compound, functional, remark, interfacial work of separation [J/m²]
bilayer AlAs2Se4, ML-r2SCAN+rVV10, this method failed a lab check, 0.299